Cs4Fe2O5 (C2/c), (11-1) surface, from the bulk band edges / ML-r²SCAN+U / ionization potential: 2.8 eV
Ge (P6$_3$/mmc), H at an interstitial site, in the growth that favours it most / ML-r²SCAN with HSE06 band edges (remark: further charges may be stable) / formation energy with Fermi level in mid gap: 2.1 eV